Calculated results with some random noise added

4H-SiC, empty Si lattice site directly beside one F atom in an interstitial position by approximate HSE06 (remark: v_Si–F_i can rearrange into a lower defect) => (0/-1) level measured from the valence band maximum 1.94 eV
monoclinic HfO2, nearest-neighbor pair of substitutional N on the O sublattice and a N_O substitution by approximate HSE06 => binding energy of the +3 complex 3.83 eV